Estimated by a model fitted to DFT

Crystal  Space group  System  Functional  Remark  Result
4H-SiC  P63mc  Ti on Si's site next to W on C's site  estimated HSE06  shallow levels aren't counted  (0/+1) thermodynamic transition level above the valence band edge 2.26 eV
HfO2  Pca21  W on Hf's site next to interstitial Cu  estimated HSE06  shallow levels aren't counted  (0/+1) thermodynamic transition level above the valence band edge 4.52 eV
HfZrO4  Pc  In-Si pair (In_{Hf}–Si_{O}), ordered mixed crystal  surrogate HSE06  shallow levels aren't counted  (+3/+5) thermodynamic transition level above the valence band edge 2.41 eV
diamond cubic Si  Fd-3m  Ag-As pair (Ag_{Si}–As_{Si})  estimated HSE06  shallow levels aren't counted  (-1/0) thermodynamic transition level above the valence band edge 0.83 eV